amorphous Hf88Al12 oxynitride with 22% N by ML-r2SCAN+rVV10 (remark: a learned potential made the glass) -> formation energy -3.20 eV/atom
a-Bi16Te47S37 (at.%) by ML-r2SCAN+rVV10 (remark: a learned potential made the glass) -> formation energy -0.01 eV/atom
a-(Al2O3)0.38(La2O3)0.273(HfO2)0.347 by ML-r2SCAN+rVV10 (remark: a learned potential made the glass) -> formation energy -3.55 eV/atom
Ba77Mg11As12 metallic glass (at.%) by ML-r2SCAN+rVV10 (remark: a learned potential made the glass) -> formation energy -0.32 eV/atom
Co78Zr13Ta9 metallic glass (at.%) by ML-r2SCAN meta-GGA (remark: a learned potential made the glass) -> formation energy 0.01 eV/atom
Co49Zr32Ni8B11 metallic glass (at.%) by ML-r2SCAN meta-GGA (remark: a learned potential made the glass) -> formation energy -0.15 eV/atom
amorphous Si49Co33Mg12Hf6 oxynitride with 20% N by ML-r2SCAN+rVV10 (remark: a learned potential made the glass) -> formation energy -2.34 eV/atom
a-Ta0.94Lu0.06O0.645N1.197 by ML-r2SCAN+rVV10 (remark: a learned potential made the glass) -> formation energy -1.93 eV/atom